Surrogate-model predictions

Compound & Space group & System & Theory & Result \\
\hline
w-AlN & - & substitutional Ti on the Al site and P at a site normally held by Al on neighbouring sites & ML-estimated HSE06 & complex binding energy, P_Al(+2) + Ti_Al(0) → P_Al–Ti_Al(+2) 0.22 eV \\
germanium & - & interstitial H in the first coordination shell of F at a site normally held by Ge & estimated HSE06 & binding energy at E_F = mid-gap 2.21 eV \\
zinc-blende SiGe & F-43m & interstitial Ni next to interstitial vanadium (V, which isn't a vacancy), an ordered alloy & estimated HSE06 & binding energy for (Ni$_{i}$–vanadium$_{i}$)[2+] from Ni$_{i}$[0] + vanadium$_{i}$[2+] (positive if bound) 0.24 eV \\
silicon & - & Ga at a Si site next to Se replacing a Si atom & ML-estimated HSE06 & Fermi-level-dependent binding energy at the valence band's top 1.41 eV \\
rock-salt MgO & - & V_Mg-V_Mg complex & estimated HSE06 & binding energy of the pair in charge state -4 -1.57 eV \\
fluorite CaF2 & - & Al_Ca substitution paired with phosphorus substituting for calcium & surrogate HSE06 & neutral-state association energy 3.38 eV \\
low quartz (SiO2) & - & complex of a Fe atom occupying a Si site and a H_i interstitial & ML-predicted HSE06 & complex binding energy for total charge +1 0.4 eV \\
zinc-blende AlAs & - & nearest-neighbor pair of Si at an Al site and Ga in place of one Al atom & ML-predicted HSE06 & binding energy (positive if they attract) (between neutral defects) 0.03 eV \\
monoclinic HfO2 & - & vacant hafnium site paired with interstitial cobalt & estimated HSE06 & complex binding energy, v_Hf(-1) + Co_i(+2) → v_Hf–Co_i(+1) 3.61 eV \\
θ-Al2O3 & - & nearest-neighbour pair of S at a site normally held by O and one F atom in place of a host O atom & estimated HSE06 & charge-conserving binding energy for F_O(+1) + S_O(0) → F_O–S_O(+1) 0.27 eV \\
4H-SiC & - & F substituting for C next to substitutional O on the C sublattice & surrogate HSE06 & binding energy (positive if they attract) (between neutral defects) 1.57 eV \\
zinc-blende GaAs & - & interstitial Cu atom immediately neighbouring the Ni_i defect & ML-estimated HSE06 & energy released by the reaction Cu_i(-1) + Ni_i(0) → Cu_i–Ni_i(-1) 0.36 eV \\
wurtzite GaN & P63mc & Hf substituting for Ga paired with Hf on the Ga sublattice at nearest-neighbour distance & ML-estimated HSE06 & Fermi-level-dependent binding energy at the conduction band's bottom -0.17 eV \\
BN & F-43m & zinc at a boron site paired with an extra, interstitial fluorine atom & estimated HSE06 & binding energy, neutral complex from neutral partners 1.92 eV \\
α-SnO & P4/nmm & F on the O sublattice and La substituting for Sn on neighbouring sites & estimated HSE06 & binding energy of the pair in charge state 0 0.47 eV \\
bulk 2H-MoS2 & - & Re on Mo's site next to Sr on Mo's site & ML-HSE06 & binding energy (positive if they attract) (between neutral defects) 1.4 eV \\